Nb2Sb2Sr — ML-estimated specific resistance: 270 μΩ·cm

Hint: Ir3Si2Yb has an ML-estimated resistivity of 90 μΩ cm.